Machine-learning estimates, not calculations

| formula | functional | remark | work of separation [J/m^2] |
|---|---|---|---|
| monoclinic Ni3Sn4 (001)/cubic YPd3 (110) junction | ML-r2SCAN+rVV10 | - | 2.83 |
| CsCl-type PrHg (110)/α-Ga (001) junction | ML-r2SCAN+rVV10 | - | 1.92 |
| C-terminated Ti3AlC (111) (antiperovskite structure)–Cr (110) interface | ML-r2SCAN+rVV10 | this method has passed no lab check, and failed one on pairs that react | 4.72 |
| P63/mmc Ho(0001) on R-3c Cr2O3(0001) | ML-r2SCAN+rVV10 | this method failed a lab check: work of separation | 3.36 |
| rhombohedral CuAlO2 (01-12)/NaCl-type LiH (100) junction | ML-r2SCAN+rVV10 | - | 0.94 |
| α-W (100)/tetragonal InGaSb2 (001) [zincblende (100)] junction | ML-r2SCAN+rVV10 | this method failed a lab check: work of separation | 3.16 |
| bcc Na (110)/cubic Nb3Al2C (110) junction | ML-r2SCAN+rVV10 | - | 1.36 |
| fcc Au (110)/cubic GaAs (111)A junction | ML-r2SCAN+rVV10 | this method failed a lab check: work of separation | 1.86 |